Estimates from a network trained on simulations for known or invented materials:

compound  space group  case  theory  remark  result
GaAs0.3125Sb0.6875/In0.1875Al0.6875Ga0.125As on GaSb(001)  -  -  ML-HSE06 + spin-orbit coupling  this method failed a lab check  conduction band lineup (In0.1875Al0.6875Ga0.125As measured from GaAs0.3125Sb0.6875) 0.26 eV
HfNi9Sn2  P4/mmm, tetragonal  -  ML-r²SCAN  -  room-temperature resistivity 31.1 uOhm cm
La10AlSn3Te2N2  Fmmm  (110) surface  ML-r²SCAN+rVV10  -  E_vac − E_F 2.90 eV
cadmium metaphosphate  P-31m, trigonal  -  ML-r²SCAN, without spin-orbit coupling, over all directions  -  electron effective mass 0.43 m_0
junction between MgS and In0.4375Al0.25Ga0.3125As0.4375P0.5625, coherently strained to (110)-oriented Ge  -  -  ML-HSE06 + spin-orbit coupling  this method failed a lab check  conduction band lineup (In0.4375Al0.25Ga0.3125As0.4375P0.5625 measured from MgS) -0.37 eV
C8H7BrFNO  Cc, monoclinic  -  ML-r²SCAN+rVV10  -  electron effective mass 5.4 m_0
Ni2GaTaO6  Imm2, orthorhombic  -  ML-r²SCAN  without LO-TO splitting  highest phonon wavenumber at q = 0 (without LO–TO splitting) 799 1/cm
Cu5HfGe4O15  P1  (110) surface  ML-r²SCAN  -  surface energy per unit area 0.76 J m⁻²
Hg  R-3m  dilute Sr solute  ML-r²SCAN+rVV10  -  E_sol relative to the pure solute element -1.77 eV
C10H13O11Pr  P-1  -  ML-r²SCAN+rVV10  -  formation enthalpy -0.96 eV atom⁻¹
Fm-3m KCl(100) on P4/nmm LaCuOS(102)  -  -  ML-r²SCAN+rVV10 with HSE06 band edges  -  valence band lineup (KCl measured from LaCuOS) -3.56 eV
hafnium nitride bromide  P4/nmm, tetragonal  Te at the Br position, under the most favorable growth conditions for the defect  ML-r²SCAN+rVV10 with HSE06 band edges  further charges may be stable  formation energy ΔE_f with the Fermi level at the center of the bandgap 1.01 eV
junction between InxGa1−xSb (x = 0.125) and GaSb, coherently strained to (001)-oriented InAs  -  -  ML-HSE06 + spin-orbit coupling  this method failed a lab check  conduction band lineup (GaSb measured from In0.125Ga0.875Sb) 0.09 eV
elemental barium  P6_3/mmc, hexagonal  single indium impurity atom  ML-r²SCAN  -  E_sol relative to the pure solute element -0.70 eV
Ta4NiB  P4/mcc  (310) surface  ML-r²SCAN  -  surface energy per unit area 3.13 J m⁻²
TiPtGe(110)/TiO2(101) (I4_1/amd) heterojunction  -  -  ML-r²SCAN+rVV10 with HSE06 band edges  -  valence band lineup (TiPtGe measured from TiO2) 3.01 eV
bilayer SnHBr  -  -  ML-r²SCAN+rVV10  this method failed a lab check  reversible work of separation per unit interface area 0.267 J m⁻²
ZnBe2Se3  Cc  Tc on Se's site, in the growth that favours it most  ML-r²SCAN with HSE06 band edges  further charges may be stable  formation energy ΔE_f with the Fermi level at the center of the bandgap 3.33 eV
W(110)/MoSi2(110)  -  -  ML-r²SCAN+rVV10  this method failed a lab check  interfacial cleavage energy 5.12 J m⁻²
Ni3Nb in contact with a-ZrO2, with 4.5 O/nm² at the interface  -  -  ML-r²SCAN  a learned potential made the glass; this method failed a lab check  effective gate work function φ_m,eff 4.40 eV
Zn3TeS2  Pmc2_1, orthorhombic  antisite S on the Zn sublattice  ML-HSE06  further charges may be stable  trap level E_t − E_v (0/+) 0.40 eV
C5H8N4O  P42/mmc  -  ML-HSE06+D3  -  formation enthalpy -0.20 eV atom⁻¹
(112)-oriented Cd2SSe surface  P-4m2, tetragonal  -  ML-r²SCAN+rVV10  -  ionisation energy 6.10 eV
interface between Sc3CoC4 and CdZnTe2(001)  -  -  ML-r²SCAN with HSE06 band edges  this method failed a lab check  electron barrier height 0.41 eV